Rough figures, taken from calculations and perturbed at random.

The approximate r2SCAN (VASP, relaxed) data give the change in electron Schottky barrier height for the P-for-Si substitution in layer 1 of wide a-Ti0.50(Si,Ge)0.50/Si0.5Ge0.5 interface sample 10 (site 1, NN: 3 Ge + 1 Si) as -0.28 eV.
If approximate DFT-HSE06 is used for a zirconium–oxygen divacancy (VZr–VO) in hafnium zirconium oxide HfZrO4 (Pc, No. 7, alloy in an ordered configuration), the resulting metastable trap level Et − Ev (5−/4−) is 5.83 eV.
Entry for an oxygen–hafnium divacancy (VO–VHf) in hafnium zirconium oxide HfZrO4 (Pc, No. 7, alloy in an ordered configuration) (remark: the host may rearrange around v_Hf–v_O(0); v_Hf(0) can rearrange into a lower defect; the host may rearrange around v_Hf(0); v_Hf can rearrange into a lower defect): approximate DFT-HSE06 pair binding energy (neutral defects, positive means attraction) = 6.2 eV.
The Ea for diffusion for Mg migration by the vacancy mechanism in Cu (Fm-3m, fcc, on Cu's site, paired with a vacancy of Cu), according to approximate DFT-r2SCAN, is about 1.74 eV.
The approximate DFT-HSE06 value of the pair binding energy (neutral defects, positive means attraction) for a F vacancy next to Ca-site La (VF–LaCa) in fluorite CaF2 is about 0.89 eV.
For the three-dimensional migration energy for vacancy-assisted diffusion of substitutional B on C sites in rock-salt CTa (Fm-3m, No. 225), the approximate DFT-r2SCAN value is about 4.4 eV.
Here the valence band offset ΔEv (positive if lower in PtTeS) for the 2D heterostructure PtTeS/WS2 (remark: this method failed a lab check: barrier for holes) is given by approximate r2SCAN+rVV10 with HSE06 band edges as 0.4 eV.
The table lists the approximate HSE06 with spin–orbit coupling segregation energy E_seg from the bulk for a-Ti0.50Si0.50/Si (contact sample 15, dopant: P_Si, plane 3, site 4, NN: 4 Si) as -0.78 eV.
Next is Al-site Si next to N-site C (SiAl–CN) in wurtzite AlN (P63mc, No. 186), where approximate DFT-r2SCAN puts the pair binding energy (C_N[+] + Si_Al[+] -> (C_N-Si_Al)[2+], positive means attraction) at about 0.14 eV.
If you need the trap level Et − Ev (2−/0) for Hf-site Y next to Hf-site La (YHf–LaHf) in hafnium zirconium oxide HfZrO4 (Pc, No. 7, alloy in an ordered configuration), approximate PBE0 gives about 1.80 eV.
At the approximate HSE06 with spin–orbit coupling level, the valence band offset ΔEv (positive if lower in In0.75Al0.25As0.4375P0.5625) for In0.4375Al0.5625As/In0.75Al0.25As0.4375P0.5625 on InP(001) is about 0.22 eV.
In the approximate DFT-HSE06 description of In on Ge's site next to S on Ge's site in diamond-cubic Ge (Fd-3m), the pair binding energy (neutral defects, positive means attraction) is 1.73 eV.
We report the approximate r2SCAN+rVV10 with HSE06 band edges conduction band offset ΔEc (positive if lower in PbFI) for the 2D heterostructure GaS/PbFI as about 0.7 eV.
The short answer is that the approximate r2SCAN with HSE06 band edges φBn for YSi on Si(001), with segregated Te (remark: this method failed its lab check) is 0.8 eV.
With the approximate DFT-HSE06 functional, the pair binding energy (neutral defects, positive means attraction) for Te on As's site next to interstitial H in zinc-blende AlAs (F-43m) works out to about 2.50 eV.
Approximate r2SCAN+rVV10 with HSE06 band edges conduction band offset ΔEc (positive if lower in HfNI) for the 2D heterostructure PbI2/HfNI: about -0.71 eV.
Note that the approximate DFT-HSE06 metastable trap depth Ec − Et (2−/−) for Hf-site Ba (BaHf) in monoclinic HfO2 is about 4.1 eV.
In this work, the valence band offset ΔEv (positive if lower in Hg0.4375Zn0.5625Te) for the junction between CdSe1−xTex (x = 0.9375) and HgxZn1−xTe (x = 0.4375) (substrate: CdTe(001)) at the approximate HSE06 with spin–orbit coupling level is -0.22 eV.
